Predictions of a model fitted to DFT for possibly hypothetical materials

compound	method	remark	work per unit area to separate the interface into two free surfaces [J/m^2]
CdCN2(01-12) [R-3m] covered by MgPSe3(0001) [R-3]	ML-r2SCAN+rVV10	this method failed a lab check	0.31
InNbO4(010) [P2/c] covered by Sr3V2O8(01-12) [R-3m], lattice match 2	ML-r2SCAN+rVV10	this method failed a lab check	1.14
InBO3(10-14) [R-3c] covered by Ba4Sb2O(001) [I4/mmm]	ML-r2SCAN+rVV10	this method failed a lab check	1.00
SrTiO3(110) [Pm-3m] covered by YN(100) [Fm-3m], lattice match 2	ML-r2SCAN+rVV10	this method failed a lab check	0.83
PbTe(100) [Fm-3m] covered by BP(110) [F-43m]	ML-r2SCAN+rVV10	this method failed a lab check	0.65
Pm-3m NiAl(110) on Fm-3m SrSe(100)	ML-r2SCAN+rVV10	this method failed a lab check	0.71
GeTe(11-20) [R3m] covered by BiOF(001) [P4/nmm]	ML-r2SCAN+rVV10	this method failed a lab check	0.30
Ni2In3(0001) [P-3m1] covered by FeCo(110) [Pm-3m], lattice match 3	ML-r2SCAN+rVV10	this method failed a lab check	2.80